KxAg1−xTaO3 (x = 0.5)/CaHfxTi1−xO3 (x = 0.25) heterojunction, strained to KTa0.25Nb0.75O3 (001)
functional: an ML model of a dielectric-dependent hybrid + SOC
remark: this method failed a lab check
conduction-band offset (CaHf0.25Ti0.75O3 minus K0.5Ag0.5TaO3): 0.13 eV